Learned estimates of DFT results for materials that may not exist (not calculations)

[ML-HSE06] monoclinic AlBN2 [P2_1]: electronic permittivity = 4.08
[ML-r2SCAN] Yb3CoO [Cmcm], (130) surface: work function = 2.90 eV
[ML-r2SCAN] tetragonal aluminum vanadate [I-4]: mean lattice thermal conductivity with one isotope of each element at 300 K by the Boltzmann equation in r2SCAN = 3.07 W/(m K)
[ML-r2SCAN] tetragonal La2Rh2Cd [P4/mbm]: plasma frequency = 3.25 eV
[ML-r2SCAN] LuSi on BP(001): interface energy = 0.80 J/m²
[ML-r2SCAN] orthorhombic Ta5Ag3 [Immm], (121) face: work function = 4.38 eV
[ML-DD-RSH-CAM] hexagonal gallium selenide [P6_3/mmc], N dopant on a Se site (remark: further charges may be stable): transition level above valence band (0/-1) = 0.58 eV
[ML-r²SCAN+rVV10] Sr3As2 [R-3c]: hole mass = 1.64 m_e
[ML-r2SCAN] tetragonal AlSbPt12Au2 [P4/mmm], (113) face: work function = 5.30 eV
[ML-r²SCAN+rVV10] glassy Ba0.61Zr0.39O1.39 (remark: a learned potential made the glass): density = 5.30 g/cm³
[ML-r2SCAN] YIr3Ga2 [P6/mmm], (10-11) surface: work function = 4.55 eV
[ML-r2SCAN] orthorhombic AgBi2InS5 [Cmc2_1]: bulk modulus = 36.0 GPa
[ML-r²SCAN with HSE06's shift] glassy Al0.31As0.5Te0.19 (remark: a learned potential made the glass; this method failed a lab check): predicted Tauc gap = 1.34 eV
[ML-r2SCAN] Pt on H-terminated diamond(001): interface energy = 1.94 J/m²
[an ML model of the study of adsorption in HSE06 (starting from r²SCAN's structures)] rhombohedral Pt7Sb6 [R-3m], (0001) face: adsorption energy of H by HSE06 = -0.13 eV
[ML-r²SCAN+rVV10] monoclinic Na3LiTl12O8 [Cm]: electron effective mass = 0.47 m_e
[ML-r²SCAN+U+rVV10] trigonal Rb3V(PO4)2 [P-3m1]: hole mass = 4.6 m_e
[ML-r²SCAN with hybrid band edges] amorphous Zr0.6Hf0.4O2 on SiGe3 (remark: a learned potential made the glass; this method failed a lab check): electron barrier = 1.97 eV
[ML-r²SCAN+rVV10] amorphous In12Ag10Si44Te34 (remark: a learned potential made the glass): Young's modulus = 45.8 GPa
[ML-r²SCAN with HSE06 band edges] monoclinic Zn3TeS2 [Cc], Sb dopant on a Te site, in the growth that favours it most (remark: further charges may be stable): formation energy with Fermi level in mid gap = 0.64 eV
[ML-r2SCAN] rhombohedral In3O [R-3c], (01-12) face: surface energy = 0.36 J/m2
[ML-r²SCAN+rVV10 with HSE06 band edges] F-43m BeS(100) on P4/nmm LaSeF(001): valence offset (film less substrate) = 0.25 eV
[ML-r²SCAN with hybrid band edges] amorphous Ti0.5Y0.5O1.27N0.32 on GaN (remark: a learned potential made the glass; this method failed a lab check): electron barrier = 0.79 eV
[ML-r2SCAN] InAl3P4 [P-43m]: static dielectric constant = 10.3
[ML-r²SCAN+rVV10] Rb2Li5Tl3C3Se2 [Cc], (110) surface: ionization potential = 3.57 eV
[ML-r²SCAN+rVV10] rhombohedral CuZnSeS [R3m], (11-20) face: surface energy = 0.61 J/m2
[ML-r2SCAN] monoclinic Na3LiSi2Se4O2 [Cc], (33-1) face: ionization potential = 5.12 eV
[ML-r2SCAN] monoclinic GaSnRuF8 [C2/m]: electron effective mass = 19.5 m_e
[ML-r2SCAN] Mg12TiSn3O20 [P-1]: formation energy = -2.70 eV/atom
[ML-r²SCAN with HSE06 band edges] triclinic NaAl4CrP2S13 [P1], antisite P on the Na sublattice, in the growth that favours it most (remark: further charges may be stable): formation energy with Fermi level in mid gap = 1.77 eV
[ML-r²SCAN+rVV10] amorphous Zr40La30Ti24Sr6 oxide (remark: a learned potential made the glass): density = 5.34 g/cm³
[ML-r²SCAN with hybrid band edges] InGaAs2/a-Sc0.8Ba0.2O1.4 interface (remark: a learned potential made the glass; this method failed a lab check): electron barrier = 2.78 eV